compound  space group  method  enthalpy of formation [eV/atom]
BaSr12  I4/m, no. 87  ML-r²SCAN  0.03